Machine-learning estimates, not calculations

TiO2 (I41/amd), Se migration by the vacancy mechanism, anatase, on O's site, paired with a vacancy of O, charge +2 by ML-estimated r2SCAN → migration barrier 2.2 eV
3C-SiC (F-43m, cubic), migration of the Hf interstitial, neutral charge state by estimated r2SCAN → migration barrier 1.76 eV